Machine-learning estimates, not calculations

Calculations on a pair made of the vanadium interstitial and phosphorus replacing hafnium in ferroelectric orthorhombic hafnium dioxide with estimated HSE (remark: shallow levels aren't counted) yield a charge-state transition level (3-/4-) referenced to the VBM of 5.41 eV.
Calculations on Mg on Ga's site next to Y on Ga's site in wurtzite GaN (space group P63mc) with ML-estimated HSE (remark: shallow levels aren't counted) yield an acceptor ionization energy (0/-) of 0.21 eV.
With estimated HSE, we obtain for the Ga_P–B_In pair in indium(III) phosphide (InP) (remark: shallow levels aren't counted) a charge-state transition level (4+/2+) under the CBM of 1.26 eV.
Calculations on the Nb_W–Ge_W pair in 2H-tungsten diselenide with ML-predicted HSE yield an E_b (neutral defects, positive means attraction) of -0.02 eV.
Calculations on the In_Sn–Ca_Sn pair in rutile stannic oxide with ML-estimated HSE (remark: shallow levels aren't counted) yield a charge-state transition level (2-/3-) referenced to the VBM of 1.96 eV.
Calculations on Pt on C's site next to interstitial Fe in C (space group Fd-3m) with estimated HSE yield an E_b ((Pt_C-Fe_i)^{2+} from Pt_C^{+} + Fe_i^{+}, positive means attraction) of 1.46 eV.
With ML-r²SCAN, we obtain for diffusion of interstitial nitrogen in cubic indium sesquioxide (In2O3) (space group Ia-3) (bixbyite, triply negative) a migration barrier of 2 eV.
With ML-estimated HSE, we obtain for the Si_N–Ba_B pair in cubic boron nitride (BN) (space group F-43m) (remark: shallow levels aren't counted) a charge-state transition level (-/2-) referenced to the VBM of 3.91 eV.
With ML-estimated HSE, we obtain for the Ti_Cd–Sn_Cd pair in cadmium telluride (CdTe) an E_b (neutral defects, positive means attraction) of 0.21 eV.
Calculations on the Vac_O–Se_O pair in cubic yttrium(III) oxide (space group Ia-3) with ML-predicted HSE yield an E_b ((Se_O-Vac_O)^{-} from Se_O^{0} + Vac_O^{-}, positive means attraction) of 0.56 eV.
Calculations on C on Zr's site next to Ge on Zr's site in HfZrO4 (space group Pc) (an ordered alloy) with ML-predicted HSE yield an E_b ((C_Zr-Ge_Zr)^{4-} from C_Zr^{2-} + Ge_Zr^{2-}, positive means attraction) of 0.49 eV.
Calculations on the Mo_Ga–F_O pair in β-gallia (space group C2/m) with ML-estimated HSE (remark: shallow levels aren't counted) yield a charge-state transition level (3+/2+) referenced to the VBM of 1.62 eV.
Calculations on Cr migration by the interstitial mechanism in ZnTe (space group F-43m) (zinc-blende, charge +2) with surrogate HSE yield a migration barrier of 0.72 eV.
Calculations on the Ni_i–Nb_Zn pair in zinc(II) oxide (ZnO) with surrogate HSE yield an E_b ((Nb_Zn-Ni_i)^{2+} from Nb_Zn^{+} + Ni_i^{+}, positive means attraction) of -0.2 eV.
Calculations on the B_Si–Al_C pair in 4H-silicon carbide with ML-HSE yield an E_b ((Al_C-B_Si)^{+} from Al_C^{2+} + B_Si^{-}, positive means attraction) of 2.62 eV.
Calculations on C on Ge's site next to Te on Ge's site in diamond-cubic Ge (space group Fd-3m) with ML-estimated HSE yield an E_b (E_F = E_v + E_g/2, positive means attraction) of -0.21 eV.
Calculations on the Be_i–Vac_Si pair in silicon (Si) with ML-predicted HSE yield an E_b ((Vac_Si-Be_i)^{-} from Vac_Si^{-} + Be_i^{0}, positive means attraction) of 2.07 eV.
With ML-estimated HSE, we obtain for the Cr_i–Vac_N pair in β-silicon nitride (space group P63/m) an E_b ((Vac_N-Cr_i)^{2-} from Vac_N^{2-} + Cr_i^{0}, positive means attraction) of 3.82 eV.
With estimated HSE, we obtain for the Sr_Al–Ni_La pair in rhombohedral perovskite lanthanum aluminum oxide (remark: shallow levels aren't counted) a charge-state transition level (2-/3-) referenced to the VBM of 4.47 eV.
Calculations on the Li_Al–C_As pair in aluminum arsenide (AlAs) with ML-estimated HSE yield an E_b (neutral defects, positive means attraction) of 0.24 eV.
With ML-estimated HSE, we obtain for the Zr_Zn–Cd_Ga pair in monoclinic IGZO (InGaZnO4) (space group P2/m) (an ordered alloy) (remark: shallow levels aren't counted) a charge-state transition level (2+/+) referenced to the VBM of 0.05 eV.
Calculations on the Fe_i–Be_Al pair in aluminum nitride (AlN) with ML-predicted HSE (remark: shallow levels aren't counted) yield an acceptor ionization energy (0/-) of 4.28 eV.
Calculations on Au migration by the interstitial mechanism in Si2N2O (space group Cmc21) (orthorhombic, charge 0) with surrogate r²SCAN yield a migration barrier of 0.56 eV.
Calculations on the N_i–H_i pair in alpha-quartz silicon dioxide with ML-HSE (remark: shallow levels aren't counted) yield a charge-state transition level (2+/+) referenced to the VBM of 0.59 eV.